Machine-learning estimates, not calculations

{"formula": "Fm-3m HfN(100) covered by I4/mmm TiAl3(101)", "xc": "ML-estimated r²SCAN+rVV10", "work of separation [J m-2]": 2.2}